ordered Hf0.5Zr0.5Te4S4Mo6 in R-3, No. 148
functional: ML-r²SCAN
K_0: 66 GPa

Fe3Cu2Ir3 in P4/mmm, No. 123
functional: ML-r²SCAN
K_0: 221 GPa

YBi3 in P63/mmc
functional: ML-r2SCAN+rVV10
K_0: 57 GPa

Ba3Mg4Sn4 in Immm, No. 71
functional: ML-r²SCAN
K_0: 37.7 GPa

Ba3Au2Sc2O5 in R3, No. 146
functional: ML-r²SCAN
K_0: 77 GPa

V4Ac4Br5 in C2/m, No. 12
functional: ML-r2SCAN+rVV10
K_0: 33.6 GPa

Cu3NiSe4 in I-42m, No. 121
functional: ML-r²SCAN
K_0: 78 GPa

CsAsTeO6 in P312
functional: ML-r²SCAN
K_0: 60 GPa

Ta6Ti3Ga6B4Mo in C2/m, No. 12
functional: ML-r²SCAN
K_0: 185 GPa

Na2ThOs4Si2P2 in I4/mmm, No. 139
functional: ML-r²SCAN
K_0: 99 GPa

Ca2ScCoAu2 in P4/mmm, No. 123
functional: ML-r2SCAN+rVV10
K_0: 66 GPa

ordered Er2Al0.25Ga0.75Ni2 in Immm, No. 71
functional: ML-r²SCAN
K_0: 99 GPa

Al27AsP26 in F-43m, No. 216
functional: ML-r2SCAN+rVV10
K_0: 92 GPa

C5H9NO2PbS in P21, No. 4
functional: ML-r2SCAN+rVV10
K_0: 18.0 GPa

BaAlSi in P63/mmc
functional: ML-PBEsol
K_0: 50.3 GPa

BiOAt in P4/nmm, No. 129
functional: ML-r2SCAN+rVV10
K_0: 38.9 GPa